Estimates, from a fitted model

# ML-estimated bulk modulus B [GPa]; ML-estimated volume per atom [Å³/atom]; ML-estimated total thermal conductivity [W/(cm K)]; ML-estimated θ_D [K]
Fe12Lu 140 13.03 0.20 401
orthorhombic RhMnScO4 (#74) 173 11.68 0.055 450
SiBC4N6 62 14.60 0.17 495
Li2S0.99Te0.01 40.1 15.74 0.10 570
Hf3Si 135 19.61 0.056 270
Cr5Nd2La3O15 183 11.70 0.036 525
OsY 138 20.0 0.48 259
Sn2Eu 44.8 28.3 0.11 192
orthorhombic LaMn0.6Ga0.4O3 (#62) 157 12.08 0.028 426
EuMnCrO5 143 11.60 0.029 441
CsPGe2O6 52 16.07 0.020 339
trigonal SrGe2Ga2 (#164) 59 22.8 0.042 302
CeCaO3 120 14.64 0.045 452
Mo0.9Nb2.1Sn0.9 183 17.73 0.10 343
Ni2InMg3 73 17.38 0.37 325
Na4Be3P3FO12 69 11.35 0.024 573